Estimates, from a fitted model

# ML-estimated bulk modulus [GPa]; ML-estimated volume per atom [Å³]
Lu$_{0.2}$Bi$_{1.8}$Mo$_2$O$_9$ (lutetium bismuth molybdenum oxide), 57 14.27
Ca$_2$SnS$_3$ (calcium tin sulfide), 54 23.9
SiTi$_2$, 141 15.60
AsZrS, 114 18.64
RbAuO (rubidium gold oxide), 30.5 23.7
MgAsRh, 118 16.17
Dy$_2$Te$_6$SiAg$_2$, 40.2 29.0
Dy$_6$MnRu$_6$O$_{23}$ (dysprosium manganese ruthenium oxide), 190 11.82